Compound & Space group & Theory & E [GPa] \\
\hline
Bi8 Hf12 In3 Y1 Zr12 & I-4, No. 82 & ML-DFT-r2SCAN & 120 \\
Rb4Al9O16 & C2/m & ML-DFT-r2SCAN & 112 \\
C2H6OMo & P21/c, No. 14 & ML-r²SCAN+rVV10 & 24.5 \\
Mg3Si3Rh8Au8 & Fm-3m & ML-DFT-r2SCAN & 133 \\